Estimated by a model fitted to DFT

We ran estimated HSE06 on the Ti-W pair ($\mathrm{Ti_{Hf}}$–$\mathrm{W_{Hf}}$) in monoclinic hafnium dioxide (remark: shallow levels aren't counted) and found that its (3-/2-) triple acceptor level above the valence band is 5.55 eV.
When the C-O pair ($\mathrm{C_{O}}$–$\mathrm{O_{Ga}}$) in monoclinic gallia is calculated with ML-estimated HSE06 (remark: shallow levels aren't counted), the (2+/3+) triple donor level above the valence band is 2.2 eV.
We ran ML-estimated HSE06 on the B-S pair ($\mathrm{B_{Si}}$–$\mathrm{S_{Si}}$) in zinc blende Si$_{0.5}$Ge$_{0.5}$ (chemically ordered alloy) (remark: shallow levels aren't counted) and found that its (0/+) donor level above the valence band is 0.68 eV.
We ran ML-predicted HSE06 on Sc on Ge's site next to interstitial Cu in rutile GeO2 [P42/mnm] (remark: shallow levels aren't counted) and found that its (+/2+) double donor level above the valence band is 0.45 eV.